A fitted model's guesses.

ML-DFT (r2SCAN) run on Sc6Ga2O (Fm-3m, cubic), (110) face finished: tensile surface stress averaged over directions = 1.25 N/m
ML-DFT (r2SCAN) run on Ca2V12Fe8Si17C (C2/m, monoclinic), (110) face finished: tensile surface stress averaged over directions = 1.79 N/m
ML-DFT (r2SCAN) run on GeTi2O (Cmmm), (110) surface finished: tensile surface stress averaged over directions = 0.82 N/m
ML-r2SCAN+U run on lithium nickel oxide (LiNiO2) (I41/amd, tetragonal), (100) face finished: tensile surface stress averaged over directions = 2.18 N/m
ML-DFT (r2SCAN) run on ScCo2C (P3m1, trigonal), (21-30) face finished: tensile surface stress averaged over directions = 1.60 N/m
ML-r2SCAN+rVV10 run on RbEuTe2 (R-3m, rhombohedral), (10-11) face finished: tensile surface stress averaged over directions = 0.14 N/m
ML-DFT (r2SCAN) run on La2CoGe2S4O4 (P4bm, tetragonal), (100) face finished: tensile surface stress averaged over directions = 0.44 N/m
ML-DFT (r2SCAN) run on K4Rb2Mg3Sn3 (Immm), (001) surface finished: tensile surface stress averaged over directions = 0.28 N/m